Learned estimates of DFT results for known or invented materials.

Al$_{4}$Sr$_{11}$MgO$_{16}$F$_{4}$ (No. 89), at 300 K
functional: ML-DFT-r2SCAN
lattice thermal conductivity κ$_{l}$ in the absence of isotopic disorder: 1.81 W m⁻¹ K⁻¹

Nb$_{2}$CaO$_{6}$ (No. 62), O vacancy hopping, ion charge: -2, path: the easiest
functional: ML-r2SCAN on a learned potential's paths
migration energy barrier: 0.83 eV

Zr (P6/mmm), dilute Ge solute
functional: ML-DFT-r2SCAN
solution energy referenced to the solute's elemental chemical potential: -1.08 eV

Al$_{2}$Y$_{5}$Sb$_{2}$(111) slab (No. 64)
functional: ML-r2SCAN+rVV10
vacuum work function: 3.40 eV

a-Pr$_{0.8}$Sc$_{0.2}$O$_{1.5}$ deposited on GaN
functional: ML-r2SCAN with hybrid band edges
remark: a learned potential made the glass; this method failed a lab check; 4f levels left out
conduction-edge offset (barrier for electrons): 1.52 eV

Ni$_{3}$F$_{2}$ (No. 63)
functional: ML-DFT-HSE06
estimated band gap E$_{g}$: 0.00 eV

MgCa$_{3}$O$_{4}$ (No. 167)
functional: ML-r2SCANh
remark: without LO-TO splitting
highest phonon wavenumber at q = 0 (without LO–TO splitting): 558 cm-1

monolayer InSe on In(101)
functional: ML-r2SCAN+rVV10
rigid work of separation: 0.35 J m⁻²

In$_{9}$Se$_{58}$S$_{33}$ glass
functional: ML-r2SCAN+rVV10
remark: a learned potential made the glass
ΔE$_{form}$: -0.02 eV/atom

HfTe$_{7}$Se$_{8}$O$_{32}$ (No. 1)
functional: ML-r2SCAN+U
enthalpy of formation: -1.12 eV/atom

Cd$_{x}$Mg$_{1-x}$S (x = 0.125)/Hg$_{0.25}$Zn$_{0.75}$S$_{0.125}$Se$_{0.875}$ heterojunction, strained to Al$_{0.9375}$Ga$_{0.0625}$As (110)
functional: ML-HSE06 + SOC
remark: this method failed a lab check
valence band step from Hg$_{0.25}$Zn$_{0.75}$S$_{0.125}$Se$_{0.875}$ to Cd$_{0.125}$Mg$_{0.875}$S: -1.58 eV

Bi$_{3}$LuO$_{6}$ (No. 21)
functional: ML-r2SCAN+U
conduction-band effective mass: 0.60 m0

amorphous SiO$_{2}$/HfO$_{2}$ gate stack with 3.6×10¹⁴ cations/cm² in its CeO_x dipole layer
functional: ML-DFT-r2SCAN
remark: a learned potential made the glass; this method failed a lab check; the HfO2 is largely crystalline
threshold voltage shift: -0.486 V

74.2HfO$_{2}$-25.8P$_{2}$O$_{5}$ glass (mol%)
functional: ML-r2SCAN with HSE06's shift
remark: a learned potential made the glass; this method failed a lab check
estimated optical band gap (Tauc): 6.06 eV

two-layer BiBr$_{3}$
functional: ML-r2SCAN+rVV10
remark: this method failed a lab check
work of separation: 0.179 J m⁻²

MgAg$_{2}$P$_{2}$S$_{6}$ (No. 15)
functional: ML-DFT-r2SCAN
enthalpy of formation: -0.57 eV/atom

In$_{0.375}$Al$_{0.625}$As$_{0.5625}$Sb$_{0.4375}$/Hg$_{0.5625}$Zn$_{0.4375}$S$_{0.375}$Te$_{0.625}$ heterojunction, strained to InAs (001)
functional: ML-HSE06 + SOC
remark: this method failed a lab check
conduction band step from In$_{0.375}$Al$_{0.625}$As$_{0.5625}$Sb$_{0.4375}$ to Hg$_{0.5625}$Zn$_{0.4375}$S$_{0.375}$Te$_{0.625}$: -0.78 eV

Al3Sc(111) on CaWO4(001) (scheelite structure)
functional: ML-r2SCAN+rVV10 with HSE06 band edges
n-SBH: 0.89 eV

AgYS$_{2}$ (No. 62)
functional: ML-DFT-r2SCAN
total (electronic + ionic) dielectric constant: 15.9

CuIn$_{6}$Cr$_{2}$ (No. 71)
functional: ML-DFT-r2SCAN
estimated band gap E$_{g}$: 0.00 eV

P6322 BaAl2O4(0001) on Pn-3m Cu2O(111)
functional: ML-r2SCAN+rVV10 with HSE06 band edges
valence band step from Cu$_{2}$O to BaAl$_{2}$O$_{4}$: -2.49 eV

WCoMg$_{2}$O$_{6}$ (No. 146), at 300 K
functional: ML-r2SCAN+U
lattice thermal conductivity κ$_{l}$ in the absence of isotopic disorder: 6.4 W m⁻¹ K⁻¹

CuPd$_{2}$La$_{3}$ (No. 11)
functional: ML-r2SCAN+rVV10
bulk elastic modulus: 62 GPa

IrPdRe$_{3}$Ru$_{5}$ (No. 160)
functional: ML-DFT-r2SCAN
estimated band gap E$_{g}$: 0.00 eV

Pb(111)/KCl(001) (rock salt structure) interface
functional: ML-r2SCAN+rVV10
remark: this method failed a lab check
work of separation: 0.23 J m⁻²

Y$_{2}$GdSbO$_{7}$ (No. 63)
functional: ML-DFT-r2SCAN
conduction-band effective mass: 0.57 m0

In$_{x}$Al$_{1-x}$As (x = 0.75)/Al$_{0.75}$Ga$_{0.25}$As$_{0.1875}$Sb$_{0.8125}$ heterojunction, strained to InP (001)
functional: ML-HSE06 + SOC
remark: this method failed a lab check
valence band step from Al$_{0.75}$Ga$_{0.25}$As$_{0.1875}$Sb$_{0.8125}$ to In$_{0.75}$Al$_{0.25}$As: -0.49 eV

Si$_{0.87}$Y$_{0.13}$O$_{1.008}$N$_{0.618}$ glass
functional: an ML model of a learned potential
mass density (ρ): 2.98 g/cm³

Zr$_{2}$Hf$_{3}$Mg$_{2}$ (No. 191)
functional: ML-DFT-r2SCAN
plasma frequency ω$_{p}$: 2.82 eV

TiMnFe4Si2 (P4/mmm)
functional: ML-DFT-r2SCAN
estimated band gap E$_{g}$: 0.00 eV

interface between InBa and a-ZrO$_{2}$
functional: ML-DFT-r2SCAN
remark: a learned potential made the glass
unrelaxed work of adhesion: 2.11 J m⁻²

48.6MgO-13Al$_{2}$O$_{3}$-21.5SrO-16.9SiO$_{2}$ glass (mol%)
functional: ML-DFT-r2SCAN
remark: a learned potential made the glass
total dielectric constant (electronic + ionic): 9.4